Estimates for ideal, clean interfaces

Task: estimate the ML-estimated r²SCAN+rVV10 result for CoSi₂ (111) (Fm3̄m) on top of Sb₂Te (0001) (P3̄m1).
Answer: work of separation 0.81 J/m²

Q: What does ML-estimated r²SCAN+rVV10 give for W(110) on Si-ended W5Si3(110) (W5Si3 structure) (remark: this method has passed no lab check, and failed one on pairs that react)?
A: The work of separation is 4.23 J/m².

Q: What does ML-estimated r²SCAN+rVV10 give for Pm-3m MgAg(110) on Pm-3m SrMg(111)?
A: The work of separation is 1.46 J/m².

Task: estimate the ML-estimated r²SCAN+rVV10 result for Mo (110) on NiSi₂ (110) (remark: this method has passed no lab check, and failed one on pairs that react).
Answer: work of separation 4.35 J/m²

Q: What does ML-estimated r²SCAN+rVV10 give for SnF₄ (001) (I4/mmm) on top of ZnCr₂O₄ (100) (Fd3̄m)?
A: The work of separation is 1.62 J/m².

Q: What does ML-estimated r²SCAN+rVV10 give for Sr₄As₂O (001) (I4/mmm) on top of MgIn₂S₄ (100) (Fd3̄m)?
A: The work of separation is 0.85 J/m².

Q: What does ML-estimated r²SCAN+rVV10 give for Cmc21 K2S3(010) on C2/c LuNbO4(010)?
A: The work of separation is 0.61 J/m².

Task: estimate the ML-estimated r²SCAN+rVV10 result for GaSe (0001) (P6₃/mmc) on top of BaS (100) (Fm3̄m).
Answer: work of separation 0.3 J/m²

Q: What does ML-estimated r²SCAN+rVV10 give for NdGa₂ (101̄1) (P6/mmm) on top of CsICl₂ (011̄2) (R3̄m) (remark: this method failed a lab check: work of separation)?
A: The work of separation is 1.54 J/m².

Task: estimate the ML-estimated r²SCAN+rVV10 result for Nb₃Sn (111) (Pm3̄n) on top of Si (111) (Fd3̄m) (remark: this method failed a lab check: work of separation).
Answer: work of separation 3.69 J/m²

Task: estimate the ML-estimated r²SCAN+rVV10 result for Im-3m W(100) on P6/mmm YSi2(10-10).
Answer: work of separation 4.66 J/m²

Q: What does ML-estimated r²SCAN+rVV10 give for Pt₂Ge₃ (100) (Pnma) on top of BeS (110) (F4̄3m) (remark: this method failed a lab check: work of separation)?
A: The work of separation is 0.78 J/m².

Task: estimate the ML-estimated r²SCAN+rVV10 result for Bi₂MgO₆ (110) (P4₂/mnm) on top of AlF₃ (101̄4) (R3̄c).
Answer: work of separation 1.32 J/m²

Q: What does ML-estimated r²SCAN+rVV10 give for P4/mbm Nb3Si2(100) on P21/m Nb2Se3(10-1)?
A: The work of separation is 1.99 J/m².

Task: estimate the ML-estimated r²SCAN+rVV10 result for Os (0001) on VN (001) (remark: this method has passed no lab check, and failed one on pairs that react).
Answer: work of separation 2.85 J/m²

Q: What does ML-estimated r²SCAN+rVV10 give for F-43m VFeSb(100) on I-42m Cu2HgGeS4(001)?
A: The work of separation is 2.31 J/m².

Task: estimate the ML-estimated r²SCAN+rVV10 result for HfW₂ (100) (Fd3̄m) on top of CaSb₂O₆ (101̄2) (P3̄1m) (remark: this method failed a lab check: work of separation).
Answer: work of separation 4.16 J/m²

Task: estimate the ML-estimated r²SCAN+rVV10 result for PtGe₂ (110) (Pnnm) on top of BaSnO₃ (110) (Pm3̄m) (remark: this method failed a lab check: work of separation).
Answer: work of separation 1.6 J/m²

Task: estimate the ML-estimated r²SCAN+rVV10 result for LaPb₃ (100) (Pm3̄m) on top of W₂B (001) (I4/mcm).
Answer: work of separation 2.6 J/m²

Q: What does ML-estimated r²SCAN+rVV10 give for InSb (110) (F4̄3m) on top of Li₂Te (110) (Fm3̄m)?
A: The work of separation is 0.74 J/m².

Q: What does ML-estimated r²SCAN+rVV10 give for Ti₃Al (0001) (P6₃/mmc) on top of MoS₂ (0001) (P6₃/mmc) (remark: this method failed a lab check: work of separation)?
A: The work of separation is 1.73 J/m².

Q: What does ML-estimated r²SCAN+rVV10 give for BaAg₂ (011) (Imma) on top of V (110) (Im3̄m)?
A: The work of separation is 1.96 J/m².

Q: What does ML-estimated r²SCAN+rVV10 give for Li (100) (Im3̄m) on top of Nb₃Ge (110) (Pm3̄n)?
A: The work of separation is 2.06 J/m².

Task: estimate the ML-estimated r²SCAN+rVV10 result for Sb (0001) on Ti-terminated Ti₂GaC (0001) (remark: this method has passed no lab check, and failed one on pairs that react).
Answer: work of separation 2.24 J/m²